Output of a DFT surrogate for known or invented materials

According to ML-r2SCAN, Sc4CSi2N [P-3m1] has a predicted band gap of 0.0 eV.

At the ML-r2SCAN level, Hf2HgS4 [P-3m1] shows a mean electron mass of 0.6 m_e.

According to ML-r2SCAN, quasi-harmonic to first order, Mn2B2As3 [I-43d] has a mean linear thermal expansion at 300 K by r2SCAN of 10 10⁻⁶/K.

At the ML model of the study of a defect (r2SCAN, against HSE06's band edges) level, H_i in MgSi2B6 [R3m] (remark: further charges may be stable) shows a defect's formation energy in mid-gap, under the growth that favours it of 1.4 eV.

According to ML-r2SCAN, Ag/Ge site exchange in AgAu3Co2Ge4 [P-4m2] (charge: 0) has an energy to exchange two nearby atoms of 0.1 eV.

According to ML-r2SCAN+rVV10, Rb6LiZrTlPo6Pt4 [P-1] has a mean electron mass of 0.7 m_e.

At the ML-r2SCAN+rVV10 level, MnP-type NiGe(111) covered by CuPd(110) (remark: this method failed a lab check) shows a work of separation of 3.0 J/m².

At the ML-r2SCAN with HSE06's shift level, amorphous SiMgBaOxNy (Si:Mg:Ba = 67:28:5, O:N = 66:34) (remark: a learned potential made the glass; this method failed a lab check) shows a predicted Tauc gap of 5.2 eV.